Machine-learning estimates for real and hypothetical materials

crystal; space group; theory; cohesive energy (E_coh) [eV atom⁻¹]
Ba6RhAu; C2/m, No. 12; ML-r2SCAN+rVV10; 3.2